compound; symmetry; case; theory; surface energy [J/m²]
Mg₂Ag₃Zn; Cmmm; (310) facet; ML-DFT (r2SCAN); 0.98
Sc3Ga3MoWO12; Ia-3; (111) surface; ML-DFT (r2SCAN); 1.26
Ga₄SnO₇; Pmn2₁; (100) facet; ML-DFT (r2SCAN); 0.81
La₃CoBi; I4/mcm; (301) facet; ML-DFT (r2SCAN); 0.71
thallium chloride (TlCl); P4/nmm; (110) facet; ML-r2SCAN+rVV10; 0.25
Li₂YScC₂; R3m; (112̄0) facet; ML-r2SCAN+rVV10; 1.56
BaBi₃O₄SeI; Pmn2₁; (010) facet; ML-DFT (r2SCAN); 0.28
La2Be17; R-3m; (0001) surface; ML-r2SCAN+rVV10; 1.89
SnIn₂HfN₄; Pmn2₁; (110) facet; ML-r2SCAN+rVV10; 1.10
NaSc₄O₅; I4/m; (310) facet; ML-DFT (r2SCAN); 1.02
MgI2; P42/mnm; (110) surface; ML-DFT (r2SCAN); 0.11
YMg₂Re₆; I4₁/amd; (211) facet; ML-DFT (r2SCAN); 2.31